formula & space group & method & result \\
\hline
BaPdS & P6$_3$/mmc, hexagonal & ML-r2SCAN+rVV10 & C$_{13}$ 42 GPa \\
La2NiSiC & P21/m & ML-r²SCAN & mean imaginary dielectric constant ε₂ due to interband transitions at wavelengths of 800 to 2500 nm 22.9 \\